# Values estimated by a neural network (not calculations)

With ML-HSE06 + SOC, we obtain for the GaSb₀.₀₆₂₅As₀.₉₃₇₅/Mg₀.₈₁₂₅Zn₀.₁₈₇₅Se heterojunction grown on In₀.₇₅Al₀.₂₅P(001) (remark: this method failed a lab check) a barrier height for holes going from the first layer to the second layer of 1.8 eV.

With ML-HSE06 + SOC, we obtain for the In₀.₅₆₂₅Ga₀.₄₃₇₅As₀.₀₆₂₅Sb₀.₉₃₇₅/Ga₀.₈₁₂₅In₀.₁₈₇₅Sb heterojunction grown on InP(001) (remark: this method failed a lab check) a barrier height for holes going from the first layer to the second layer of 0.1 eV.

With ML-HSE06 + SOC, we obtain for the AlP₀.₆₂₅As₀.₃₇₅/Al₀.₇₅In₀.₂₅P heterojunction grown on Al₀.₅Ga₀.₅As(001) (remark: this method failed a lab check) a barrier height for holes going from the first layer to the second layer of 0.1 eV.

Calculations on the AlN/In₀.₀₆₂₅Al₀.₃₇₅Ga₀.₅₆₂₅N heterojunction grown on GaN(0001) with ML-HSE06 + SOC (remark: this method failed a lab check) yield a barrier height for holes going from the first layer to the second layer of -0.3 eV.

Calculations on the In₀.₅Al₀.₄₃₇₅Ga₀.₀₆₂₅As/In₀.₀₆₂₅Al₀.₆₈₇₅Ga₀.₂₅As₀.₅₆₂₅Sb₀.₄₃₇₅ heterojunction grown on GaAs(001) with ML-HSE06 + SOC (remark: this method failed a lab check) yield a barrier height for holes going from the first layer to the second layer of -0.4 eV.

With ML-HSE06 + SOC, we obtain for Hg0.4375Cd0.5625Se/CdSe0.6875Te0.3125 on GaSb(001) (remark: this method failed a lab check) a barrier height for holes going from the first layer to the second layer of -0.2 eV.

Calculations on the Ge₀.₅₉₃₇₅Si₀.₄₀₆₂₅/Sn₀.₀₆₂₅Si₀.₉₃₇₅ heterojunction grown on Si₀.₂₅Ge₀.₇₅(001) with ML-HSE06 + SOC (remark: this method failed a lab check) yield a barrier height for holes going from the first layer to the second layer of 0.2 eV.

With ML-HSE06 + SOC, we obtain for the Ge/In₀.₅Ga₀.₅As₀.₀₆₂₅P₀.₉₃₇₅ heterojunction grown on GaAs(110) (remark: this method failed a lab check) a barrier height for holes going from the first layer to the second layer of 0.9 eV.

Calculations on Si0.09375Ge0.90625/Hg0.0625Zn0.1875Cd0.75S on Si0.5Ge0.5(001) with ML-HSE06 + SOC (remark: this method failed a lab check) yield a barrier height for holes going from the first layer to the second layer of 1.8 eV.

With ML-HSE06 + SOC, we obtain for the Ge/ZnSe₀.₉₃₇₅S₀.₀₆₂₅ heterojunction grown on Ge(001) (remark: this method failed a lab check) a barrier height for holes going from the first layer to the second layer of 1.5 eV.

Calculations on the GaSb₀.₉₃₇₅As₀.₀₆₂₅/Al₀.₈₇₅In₀.₁₂₅Sb heterojunction grown on GaSb(001) with ML-HSE06 + SOC (remark: this method failed a lab check) yield a barrier height for holes going from the first layer to the second layer of 0.3 eV.

Calculations on the Ge₀.₃₇₅Si₀.₆₂₅/Ge₀.₅₃₁₂₅Si₀.₄₆₈₇₅ heterojunction grown on Si₀.₇₅Ge₀.₂₅(001) with ML-HSE06 + SOC (remark: this method failed a lab check) yield a barrier height for holes going from the first layer to the second layer of -0.2 eV.